Machine-learning estimates, not calculations

Formula	Space group	Case	Theory	Remark	Result
monoclinic HfO2	-	Li at a site normally held by Hf as a nearest neighbour of an interstitial H atom	surrogate HSE06	shallow levels aren't counted	0/-2 thermodynamic level (from VBM) 1.48 eV
wurtzite GaN	P63mc	substitutional Re on the Ga site adjacent to F occupying one N site	ML-estimated HSE06	shallow levels aren't counted	transition level above valence band (+5/+4) 0.09 eV
wurtzite ZnO	-	nearest-neighbor pair of a Ta atom occupying a Zn site and F substituting for O	surrogate HSE06	shallow levels aren't counted	transition level above valence band (+4/+3) 1.4 eV
theta-Al2O3	C2/m	N on O's site next to W on Al's site	ML-predicted HSE06	shallow levels aren't counted	(-1/-2) level measured from the valence band maximum 6.55 eV
InGaZnO4	P2/m	P in place of one Ga atom beside N at an O site, an ordered alloy	surrogate HSE06	shallow levels aren't counted	ε(+2/+1) referenced to the valence band edge 0.71 eV
bulk 2H-MoS2	-	Ti_Mo-W_Mo pair	surrogate HSE06	shallow levels aren't counted	0/-1 level, VBM-referenced 0.15 eV
w-AlN	-	complex of a single K interstitial and Lu at a site normally held by Al at nearest-neighbour separation	ML-HSE06	shallow levels aren't counted	ε(+1/-1) above the valence band maximum 5.28 eV
monoclinic Ga2O3	-	substitutional Cd on the Ga site in the first coordination shell of the O interstitial	ML-HSE06	shallow levels aren't counted	+2/+1 charge-state transition energy above the VBM 0.43 eV